Surrogate-model predictions

orthorhombic Si2N2O, nearest-neighbor pair of nitrogen in place of one oxygen atom and iodine on the nitrogen site / ML-estimated HSE06 / association energy for I_N(-2) + N_O(-1) → I_N–N_O(-3) -0.67 eV